Calculated results with some random noise added

Within approximate HSE06, C on O's site next to Nb on Hf's site in monoclinic HfO2 (space group P21/c) is found to have a binding energy E_b (neutral pair from neutral constituents, positive = bound) of 2.47 eV.